# Neural-network predictions for materials that may not exist (not simulated directly)

Crystal	Space group	Theory	Result
rhombohedral HfCoSiNiF$_{12}$	R$\bar{3}$	ML-r2SCAN+U and HSE06	electronic dielectric constant 2.1
Zn2In2S5	P-3m1	ML-DFT-r2SCAN	ε$_∞$ (r2SCAN) 6.2
cubic Li$_3$SbS$_3$	P2$_1$3	ML-DFT-HSE06	electronic dielectric constant 5.0
tetragonal Mg$_3$Cd$_2$Se$_5$	I$\bar{4}$m2	ML-DFT-r2SCAN	ε$_∞$ (r2SCAN) 5.0
Ba2Ta2S7	C2/m	ML-r2SCAN+rVV10 and HSE06	electronic dielectric constant 4.5
rhombohedral BaAs$_2$S$_3$(PS$_4$)$_2$	R$\bar{3}$c	ML-DFT-r2SCAN	electronic dielectric constant 4.7
monoclinic Ba$_7$W$_4$O$_{19}$	C2/m	ML-r2SCANh	electronic dielectric constant 4.1
orthorhombic Zn$_2$SnO$_4$	Pnma	ML-DFT-r2SCAN	ε$_∞$ (r2SCAN) 3.8
monoclinic RaSr$_5$O$_6$	C2/m	ML-DFT-r2SCAN	electronic dielectric constant 3.6
Bi2TaO5F	C2221	ML-DFT-HSE06	electronic dielectric constant 4.9
monoclinic Mg$_2$GaSbN$_4$	Pc	ML-DFT-r2SCAN	ε$_∞$ (r2SCAN) 5.1
HfSi3S6O2	Cm	ML-r2SCAN+U and HSE06	electronic dielectric constant 4.0
rhombohedral Cs$_3$Sc$_2$Cl$_9$	R$\bar{3}$c	ML-DFT-HSE06	electronic dielectric constant 2.8
monoclinic Rb$_2$VZn$_3$Cd$_3$Te$_9$	Pm	ML-DFT-HSE06	electronic dielectric constant 6.8
monoclinic AuAlWO$_6$	P2/c	ML-DFT-HSE06	electronic dielectric constant 5.0
monoclinic ScWO$_4$	P2$_1$/c	ML-DFT-HSE06	electronic dielectric constant 5.9
BiCrF6	R-3	ML-DFT-HSE06	electronic dielectric constant 2.7
cubic ZnAl$_{26}$As$_{26}$Te	F$\bar{4}$3m	ML-DFT-r2SCAN	ε$_∞$ (r2SCAN) 8
monoclinic Mg$_2$AuTaO$_6$	P2$_1$/m	ML-DFT-r2SCAN	electronic dielectric constant 5.0
monoclinic MgPdO$_3$	P2$_1$/m	ML-r2SCAN+U and HSE06	electronic dielectric constant 5.8
hexagonal BeWN$_2$	P6$_3$mc	ML-DFT-HSE06	electronic dielectric constant 10
orthorhombic Nb$_2$O$_5$	P2$_1$2$_1$2	ML-DFT-r2SCAN	ε$_∞$ (r2SCAN) 5.2
NH4Ni(HCO2)Br2	C2/c	ML-DFT-HSE06	electronic dielectric constant 3.0
Na2LuBiTe4	Pmn21	ML-DFT-HSE06	electronic dielectric constant 8
C8H6N6O5	P-1	ML-r2SCAN and r2SCAN+rVV10	electronic dielectric constant 3.2
Ra6Hf5TiO18	C2/m	ML-DFT-r2SCAN	electronic dielectric constant 4.7
triclinic CuVF$_4$	P1	ML-DFT-HSE06	electronic dielectric constant 3.3
rhombohedral Na$_2$LiScCl$_6$	R$\bar{3}$m	ML-DFT-HSE06	electronic dielectric constant 2.7
InFeN2	#33	ML-DFT-r2SCAN	ε$_∞$ (r2SCAN) 9
monoclinic NaCrTiS$_4$	C2/c	ML-DFT-HSE06	electronic dielectric constant 7.9
orthorhombic CsYSiS$_4$	P2$_1$2$_1$2$_1$	ML-DFT-HSE06	electronic dielectric constant 4.1
GdTiO3	Pnma	ML-DFT-HSE06	electronic dielectric constant 4.9